Estimates, from a fitted model

ML-estimated mean atomic volume [Å³]:
Li2NaZnF6 (I4/mmm), 11.20
Rb2LiLaB1.8Bi0.2O6, 14.98
MnAsPd<sub>2</sub>, 15.09
NdB<sub>2</sub>Os<sub>3</sub>, 13.66
Re2K4OBr10, 30.6
RbV<sub>2</sub>FeCuO<sub>8</sub>, 14.18
Ni<sub>2</sub>Se<sub>3</sub>I, 21.6
B4Be3Na6O12, 10.61
ZnLi<sub>2</sub>C<sub>4</sub>S<sub>6</sub>O<sub>4</sub>, 19.42
NaLaAs<sub>2</sub>H<sub>4</sub>CO<sub>7</sub>, 12.41
Tb<sub>0.1</sub>Sc<sub>0.9</sub>, 25.5
SmB2Ir3, 13.42
Ca<sub>2</sub>CrO<sub>3</sub>F, 12.29
Ba2Fe2Si5HO15 (P-1), 12.88
Al<sub>2</sub>AsH<sub>6</sub>S<sub>2</sub>AuO<sub>2</sub>, 15.34
FeAsH<sub>4</sub>NO<sub>4</sub>F, 10.02
CeAlBe, 20.1
Er2NdSn2, 28.0
PdTaSe (P2<sub>1</sub>3), 17.28
SmAgS<sub>2</sub>, 22.3
Co<sub>2</sub>C<sub>4</sub>Pb<sub>3</sub>O<sub>14</sub>, 12.10
Si<sub>13</sub>H<sub>6</sub>O<sub>4</sub>S<sub>5</sub>, 19.11
Mn<sub>2</sub>Tl<sub>3</sub>Te<sub>4</sub>AsS<sub>13</sub>, 26.0
O<sub>9</sub>H<sub>6</sub>F<sub>2</sub>BrSb, 11.46
Ba2Y2La4O11, 16.64
MgNi<sub>2</sub>In, 14.43
CaNiAu2, 18.41
Ba<sub>2</sub>SrReO<sub>6</sub>, 15.51
EuPd, 24.8
RhB<sub>4</sub>Ir<sub>4</sub>, 10.92
Mn<sub>6</sub>NiPd<sub>2</sub> (Cmmm), 14.18
Ru<sub>2</sub>S<sub>19</sub>O<sub>9</sub>F<sub>10</sub>, 18.20